Estimates for ideal, clean interfaces

Task: estimate the ML-estimated r2SCAN+rVV10 result for the cubic LuIr2(110)/monoclinic Hf2Te(001) interface.
Answer: work of separation 2.7 J/m²

Task: estimate the ML-estimated r2SCAN+rVV10 result for the cubic ZnGa2O4(100)/tetragonal Ba3In2O6(001) interface.
Answer: work of separation 1.5 J/m²

Task: estimate the ML-estimated r2SCAN+rVV10 result for I4/mmm Y2BiO2(001) on P63/mmc Mg(0001).
Answer: work of separation 1.7 J/m²

Q: What does ML-estimated r2SCAN+rVV10 give for the cubic LaZn(110)/hexagonal Sm(0001) interface?
A: The work of separation is 1.9 J/m².

Task: estimate the ML-estimated r2SCAN+rVV10 result for P-3m1 Ba5Ta4O15(0001) on R-3m Ba3As2O8(0001).
Answer: work of separation 1.5 J/m²

Q: What does ML-estimated r2SCAN+rVV10 give for the orthorhombic Ru2Si(100)/cubic ZrW2(110) interface?
A: The work of separation is 6.3 J/m².

Task: estimate the ML-estimated r2SCAN+rVV10 result for the hexagonal WN(0001)/tetragonal NbIr(100) interface.
Answer: work of separation 6 J/m²

Task: estimate the ML-estimated r2SCAN+rVV10 result for the cubic NaF(100)/cubic Rb2SnCl6(100) interface.
Answer: work of separation 0.2 J/m²

Q: What does ML-estimated r2SCAN+rVV10 give for the orthorhombic YGe3(010)/tetragonal BaCu2O2(001) interface (remark: this method failed a lab check: work of separation)?
A: The work of separation is 2.5 J/m².

Q: What does ML-estimated r2SCAN+rVV10 give for the tetragonal Ti2N(110)/orthorhombic NiSi(001) interface?
A: The work of separation is 4.4 J/m².

Q: What does ML-estimated r2SCAN+rVV10 give for P-43n Ag3PO4(110) on Pnma LaYO3(001)?
A: The work of separation is 1.4 J/m².

Task: estimate the ML-estimated r2SCAN+rVV10 result for the trigonal La2O2S(0001)/hexagonal Li3N(10-10) interface.
Answer: work of separation 1 J/m²

Q: What does ML-estimated r2SCAN+rVV10 give for P-3m1 SiTe2(0001) on I4/mcm Ta2Si(101)?
A: The work of separation is 2.1 J/m².

Task: estimate the ML-estimated r2SCAN+rVV10 result for P-3m1 Ta2C(0001) on Fd-3m ScNi2(110).
Answer: work of separation 4.7 J/m²

Q: What does ML-estimated r2SCAN+rVV10 give for the rhombohedral B13C2(0001)/hexagonal Nb4AlC3(0001) interface?
A: The work of separation is 5.2 J/m².

Task: estimate the ML-estimated r2SCAN+rVV10 result for the tetragonal CaZnF4(001)/cubic FeS2(100) interface.
Answer: work of separation 1.2 J/m²

Task: estimate the ML-estimated r2SCAN+rVV10 result for Tl(0001) bonded to PdSi(011) (remark: this method has passed no lab check, and failed one on pairs that react).
Answer: work of separation 1.4 J/m²

Q: What does ML-estimated r2SCAN+rVV10 give for Ba(110) bonded to 4H-type SiC(10−10) (remark: this method failed its lab check)?
A: The work of separation is 2.3 J/m².

Task: estimate the ML-estimated r2SCAN+rVV10 result for the cubic Rb2Se(110)/cubic ScAuSn(110) interface.
Answer: work of separation 0.9 J/m²

Task: estimate the ML-estimated r2SCAN+rVV10 result for the tetragonal NbGa3(101)/rhombohedral NaLuS2(10-14) interface (remark: this method failed a lab check: work of separation).
Answer: work of separation 0.9 J/m²

Task: estimate the ML-estimated r2SCAN+rVV10 result for Pt(001) bonded to Ta2Si(112) (remark: this method has passed no lab check, and failed one on pairs that react).
Answer: work of separation 5.1 J/m²

Task: estimate the ML-estimated r2SCAN+rVV10 result for the hexagonal Hf5Si3(0001)/tetragonal Ti4O5(101) interface.
Answer: work of separation 3.5 J/m²

Q: What does ML-estimated r2SCAN+rVV10 give for the monoclinic Pd7Se2(001)/cubic BP(110) interface (remark: this method failed a lab check: work of separation)?
A: The work of separation is 2.2 J/m².

Task: estimate the ML-estimated r2SCAN+rVV10 result for the hexagonal SrP(10-10)/hexagonal BaAgP(11-20) interface.
Answer: work of separation 1.3 J/m²